Estimated by a model fitted to DFT

Cl on O's site next to Zn on Ti's site in rutile TiO2 in P42/mnm was studied in surrogate HSE06 hybrid DFT, where its association energy (neutral pair from neutral constituents, positive means attraction) equals 3.33 eV.

C diffusing interstitially in orthorhombic HfO2 (hafnia) in No. 29 (polar orthorhombic, q=+2) was studied in surrogate r2SCAN meta-GGA, where its migration barrier equals 1.05 eV.

An Ag substitutional neighboring a Si self-interstitial in Si (silicon) was studied in surrogate HSE06 hybrid DFT, where its association energy (Ag_{Si} (q = -1) + Si_{i} (q = 0) ⇌ (Ag_{Si}–Si_{i}) (q = -1), positive means attraction) equals 2.84 eV.

Within ML-estimated HSE06 hybrid DFT, migration of the Mn_{Zr}–V_{Zr} pair in tetragonal ZrO2 (zirconium dioxide) in No. 137 (tetragonal, q=-1) is found to have a migration barrier of 3.29 eV.

Within ML-predicted HSE06 hybrid DFT, Se at the O position neighboring a F interstitial defect in monoclinic gallium(III) oxide (remark: shallow levels aren't counted) is found to have a (3+/+) level relative to the valence band maximum of 1.11 eV.

Mg on Ca's site next to W on Ca's site in CaF2 in Fm-3m was studied in ML-HSE06 hybrid DFT, where its association energy (Mg_{Ca} (q = -1) + W_{Ca} (q = -2) ⇌ (Mg_{Ca}–W_{Ca}) (q = -3), positive means attraction) equals 0.38 eV.

Within ML-HSE06 hybrid DFT, Mn on Al's site next to a vacancy of Al in wurtzite AlN in P63mc is found to have an association energy (Mn_{Al} (q = 0) + V_{Al} (q = -1) ⇌ (Mn_{Al}–V_{Al}) (q = -1), positive means attraction) of 0.83 eV.

Sc at the Si position neighboring an O interstitial defect in 4H-silicon carbide was studied in ML-HSE06 hybrid DFT, where its association energy (Sc_{Si} (q = -1) + O_{i} (q = -2) ⇌ (Sc_{Si}–O_{i}) (q = -3), positive means attraction) equals -0.15 eV.

Within estimated r2SCAN meta-GGA, Sb diffusing interstitially in cubic In2O3 (indium(III) oxide) in No. 206 (bixbyite, q=+1) is found to have a migration barrier of 1.11 eV.

In diffusing interstitially in CdTe (cadmium telluride) (q=+3) was studied in estimated r2SCAN meta-GGA, where its migration barrier equals 1.05 eV.

Fe at the Si position neighboring Ge at the Si position in beta-silicon nitride was studied in ML-HSE06 hybrid DFT, where its association energy (neutral pair from neutral constituents, positive means attraction) equals 0.04 eV.

S on N's site next to W on Ga's site in wurtzite GaN in P63mc was studied in surrogate HSE06 hybrid DFT, where its association energy (S_{N} (q = +1) + W_{Ga} (q = +1) ⇌ (S_{N}–W_{Ga}) (q = +2), positive means attraction) equals -0.35 eV.

Migration of the Zr_{C}–V_{C} pair in cubic C (carbon) in No. 227 (diamond-cubic, q=+1) was studied in ML-estimated r2SCAN meta-GGA, where its migration barrier equals 9.29 eV.

Within ML-estimated HSE06 hybrid DFT, Re on Ga's site next to Sr on In's site in InGaZnO4 in P2/m (an ordered alloy) (remark: shallow levels aren't counted) is found to have a (+/0) level relative to the valence band maximum of 2.56 eV.

Within ML-predicted HSE06 hybrid DFT, Al at the Ge position neighboring Ga at the Si position in zinc-blende Si0.5Ge0.5 (an ordered alloy) is found to have an association energy (Fermi level in the middle of the gap, positive means attraction) of -0.58 eV.

C at the N position neighboring Cl at the N position in hexagonal boron nitride was studied in surrogate HSE06 hybrid DFT (remark: shallow levels aren't counted), where its (+/0) level relative to the valence band maximum equals 4.51 eV.

Within ML-estimated r2SCAN meta-GGA, Br diffusing interstitially in GaP (gallium phosphide) (q=+3) is found to have a migration barrier of 1.7 eV.

Within ML-predicted HSE06 hybrid DFT, Mg at the Al position neighboring a Fe interstitial defect in theta-aluminum oxide is found to have an association energy (Mg_{Al} (q = -1) + Fe_{i} (q = 0) ⇌ (Mg_{Al}–Fe_{i}) (q = -1), positive means attraction) of 0.28 eV.

Within ML-estimated HSE06 hybrid DFT, Si at the Ge position neighboring Y at the Ge position in α-quartz germania is found to have an association energy (Si_{Ge} (q = 0) + Y_{Ge} (q = +1) ⇌ (Si_{Ge}–Y_{Ge}) (q = +1), positive means attraction) of 0.48 eV.

Within ML-HSE06 hybrid DFT, Ga at the Mg position neighboring Te at the O position in MgO (magnesium oxide) is found to have an association energy (Ga_{Mg} (q = +1) + Te_{O} (q = +1) ⇌ (Ga_{Mg}–Te_{O}) (q = +2), positive means attraction) of 0.02 eV.

Within estimated r2SCAN meta-GGA, As migration by the vacancy mechanism in BeO in P63mc (wurtzite, on O's site, paired with a vacancy of O, charge +1) is found to have a migration barrier of 3.52 eV.

Fe at the Si position neighboring a N interstitial defect in quartz (silica) in No. 154 was studied in ML-predicted HSE06 hybrid DFT, where its association energy (Fe_{Si} (q = -1) + N_{i} (q = +1) ⇌ (Fe_{Si}–N_{i}) (q = 0), positive means attraction) equals 2.05 eV.

Within surrogate HSE06 hybrid DFT, F at the As position neighboring a Li interstitial defect in GaAs (gallium arsenide) (remark: shallow levels aren't counted) is found to have a (3+/+) level relative to the valence band maximum of 0.29 eV.

Within ML-predicted HSE06 hybrid DFT, a N interstitial defect neighboring a Ni interstitial defect in 2H-tungsten disulfide in No. 194 (remark: shallow levels aren't counted) is found to have a (+/0) level relative to the valence band maximum of 0.51 eV.